orthorhombic Pt<sub>2</sub>Sc<sub>2</sub>Si<sub>3</sub> (Cmcm) by ML-r²SCAN => absorption of a small sphere in water (400 to 700 nm) 11.9 μm²/μm³
Sr3U3ZnTe8 (R-3m) by ML-r²SCAN+rVV10 => states at the Fermi level 0.206 per eV per atom